Estimates, from a fitted model

# ML-estimated bandgap [eV]
KEuBr3 = 3.02
Gd2V2O7 (Fd-3m) = 1.27
GeSe0.76S1.24 = 2.76
SrCd3SiAs4 = 0.99
GeC0.85P0.15 = 2.14
Ba1.28Sr0.6Ta15O32 = 0.36
RuSe1.88O0.12 = 0.90
In0.99Zn0.01Sb0.99Te0.01 = 0.28